Calculated results with some random noise added

compound; symmetry; system; theory; (-2/-3) level measured from the valence band maximum [eV]
HfO2; Pca21; substitutional Sr on the Hf sublattice beside N substituting for O; approximate HSE06; 2.47